Estimates, from a fitted model

Table. ML-estimated thermal conductivity [W/mK].
Bi<sub>6</sub>SO<sub>12</sub> is 1.0
BaKF₃ is 2.4
Sc0.6Cu0.4Ga is 25
Ce<sub>3</sub>MgSb<sub>5</sub> (cerium magnesium antimonide) is 1.2
Cd2Si is 7.4
Bi<sub>4</sub>Ga<sub>2</sub>O<sub>9</sub> (bismuth gallium oxide) is 1.6
Na<sub>6</sub>In<sub>2</sub>Sn<sub>3</sub>As<sub>2</sub>P<sub>4</sub> is 1.4
orthorhombic CrGeO<sub>5</sub>Zn (#55) is 3.2
VSe<sub>5</sub> (vanadium selenide) is 2.2
K<sub>2</sub>Se<sub>2</sub>O<sub>7</sub> is 1.5
Rb8AlPb2SeBr19 is 0.30
Nd0.74Yb0.26AlO3 is 5.0
NaIn3 is 53
tetragonal SrSiBiS<sub>3</sub>F (#129) is 0.8
In<sub>1.98</sub>Co<sub>0.02</sub>O<sub>3</sub> (indium cobalt oxide) is 10
Sb<sub>2</sub>Se<sub>1.07</sub>S<sub>1.93</sub> is 1.1